Learned estimates of DFT results for real and hypothetical materials (not first-principles results)

[ML-r2SCAN] palladium iridium silicide (PdIr2Si) (Cmcm): stiffness matrix element C66 = 90.7 GPa